Estimates from a network trained on simulations for known or invented materials:

When a neutral N vacancy (VN) in Ti3N2 (space group Pnma, orthorhombic) (nitrogen-rich environment) is calculated with ML-DFT-r2SCAN, the ΔEf is 4.1 eV.
We ran ML-DFT-r2SCAN on a neutral S vacancy (VS) in Li12BaY13SbS25 (space group P1, triclinic) (sulfur-rich environment) and found that its ΔEf is 4.9 eV.